| Crystal | Symmetry | Case | Theory | Result |
|---|---|---|---|---|
| orthorhombic BeCdInSbSe2 | Pmn21 | - | ML-r2SCAN+rVV10 | formation energy -0.52 eV per atom |
| BaGa2GeO6 | C2/c | (010) surface | ML-r2SCAN meta-GGA | ionization energy 6.43 eV |
| orthorhombic AlGa5Sc6 | Cmmm | - | ML-r2SCAN meta-GGA | plasma frequency 3.53 eV |
| rhombohedral CsMoN3O11 | R-3c | - | ML-HSE06 hybrid DFT | electronic permittivity 2.43 |